To the reader: each result here is what a machine-learned model estimates the named functional would give, not a calculation or measurement. Some random noise has been added.

ML-predicted r2SCAN+rVV10 | Ru(0001) deposited over 4.0 atoms/nm² of H on ZrC(110) (rock salt structure) (remark: this method has passed no lab check, and failed one on pairs that react) | work of adhesion (energy per area to part the interface into relaxed surfaces, leaving the impurity where the energy is lower) | about 4.1 J/m^2
The association energy for neutral defects (positive if bound) that ML-predicted HSE06 hybrid DFT assigns to a pair made of interstitial cobalt and a substitutional nitrogen atom in diamond cubic silicon (Fd-3m, no. 227) is 1.7 eV.
The ML-predicted r2SCAN meta-GGA prediction for the relaxed film-substrate work of separation of Re(0001) bonded to La2SiO5(-101) (X1 oxyorthosilicate structure) with F at an areal density of 12.4 nm^-2 in between (remark: not checked against measurements) is 1.19 J/m^2.
Within the ML-predicted r2SCAN meta-GGA approximation, the segregation energy for a substitutional Be atom at the boundary between Si(110) and a film of YPt2 (remark: an idealized interface) takes the value -1.7 eV.
As for a film of Cu(111) on N-terminated TaN(0001) (tungsten carbide structure) with 1.9 atoms of S per square nanometre at the interface (remark: not checked against measurements), the work of separation (relaxed, with the impurity staying on whichever surface gives the lower energy) with ML-predicted r2SCAN meta-GGA comes out at about 1.1 J/m^2.
Note that the ML-predicted r2SCAN meta-GGA interface segregation energy (referenced to the dopant inside the semiconductor, negative if the best interface site attracts it) for Ge on the Si sublattice in the interfacial region of NbGe2 (CrSi2 type)/Si(111) (remark: an idealized interface) is about -0.31 eV.
The entry for the Au$_{\mathrm{Al}}$–Zn$_{\mathrm{Al}}$ center in alpha-aluminum(III) oxide records the ML-predicted HSE06 hybrid DFT E$_b$ (positive if bound) for neutral pair from neutral constituents as about 1.04 eV.
Note that the ML-predicted r2SCAN meta-GGA interface segregation energy (referenced to the dopant inside the semiconductor, negative if the best interface site attracts it) for the B-on-Si substitution at the buried interface of NbCr2 (relaxed from COD 1524739)-covered Si(111) (remark: an idealized interface) is -1.03 eV.
For the Er5Si3/SiGe(100) heterointerface hosting Sb occupying one Si site (remark: an idealized interface), the solute segregation energy (energy with the dopant at its preferred interface site less that with it in the semiconductor) at the ML-predicted r2SCAN meta-GGA level of theory is -2.60 eV.
